Surrogate-model predictions

[ML-predicted r²SCAN+rVV10] BaZrO₃(100)/CdTe(100): interfacial work of separation = 0.6 J/m2
[ML-predicted r²SCAN+rVV10] YGe(001)/hexagonal MoS₂(0001) (remark: this method failed a lab check: work of separation): interfacial work of separation = 0.8 J/m2